Estimates, from a fitted model

For each compound: ML-estimated a lattice parameter [ångströms]; ML-estimated volume per atom V₀ [Å³/atom]; ML-estimated Young's modulus [GPa]
I4/mmm ErGe2Os2 = 4.079 17.3 162
Tb2Co0.85Al0.15Ga8 (P4/mmm, tetragonal) = 4.303 18.1 122
Ba2Mg0.15Mn0.85Ag1.854Se2O2 (I4/mmm, tetragonal) = 4.358 20 81
Ba0.63Co0.37NiO3 (Pm-3m, cubic) = 5.951 12.4 119
Cu0.5Zn0.5O (Fm-3m, cubic) = 4.469 10.2 142
P63mc Zn3In4Ru8 = 4.998 15.4 204
Si0.9Ge0.1O2 (P4_12_12, tetragonal) = 5.803 13.4 71
I4/mcm TlInTe1.8768Se0.1632 = 8.86 32 34.8
BiSbPt (F-43m, cubic) = 6.83 24 126
Ti2Al0.97In0.03C0.44N0.44 (P6_3/mmc, hexagonal) = 3.070 13.7 277
SmSn6W6 (P6/mmm, hexagonal) = 6.286 19.6 219
Mn0.97Co0.03Pd5P (P4/mmm, tetragonal) = 3.948 14.6 155
WGaNi2 (Fm-3m, cubic) = 5.827 12.6 142
Mn2Sb2Zn2O9 (P3c1, trigonal) = 7.29 11.7 160
SiGaS3 (R-3c, rhombohedral) = 6.241 21 52
Yb2Zr2O7 (Fd-3m, cubic) = 10.16 12.6 243
P63/mmc YbScNi4O7 = 4.972 10.7 187
Sr2CoCaO6 (I4/m, tetragonal) = 6.34 13.1 122
SmMg2Cu9 (P6_3/mmc, hexagonal) = 5.038 14.6 115
I4mm Nb4Se9Br8 = 8.96 27 33.7
R-3 Na16Nb2N8O = 7.83 15.6 71
Pm-3m Eu0.22Y0.78Ni3 = 4.970 14.6 150
HgS0.4Se0.6 (F-43m, cubic) = 6.054 27 40.2
F-43m Sm4Fe0.75Ni0.25Mg = 13.98 28 50